Estimates, from a fitted model

For each compound: ML-estimated coefficient of thermal conductivity [W/mK]; ML-estimated compression modulus [GPa]
Ag3SbSe4 = 0.435 38.7
TmCoSb = 2.38 106
Ba$_9$Ni$_4$Bi$_9$ = 1.55 33.8
AlGeTe$_3$ = 1.05 34.0
Ba3SrH8 = 2.39 32.5
La$_4$PtO$_7$ = 2.74 134
AgAl$_{0.02}$Ga$_{0.98}$S$_2$ = 1.18 66
Cu4Re6S13 = 2.57 101
Zr$_{1.12}$Ir$_{0.98}$Ga$_{0.855}$Pt$_{0.045}$ = 6.0 175
TiPt$_{0.9}$Ni$_{0.1}$ = 11.5 193
HfNiB = 18.5 213
LiY$_{0.2}$Lu$_{0.8}$F$_4$ [No. 88] = 4.00 85
Al$_{0.67}$B$_{0.33}$N = 21.6 228
Ba$_{0.36}$Sr$_{0.64}$F$_2$ [No. 225] = 3.50 62
AlCd$_2$AgTe$_4$ = 1.07 41.6
Be$_{0.8}$Ni$_{0.2}$S = 6.7 87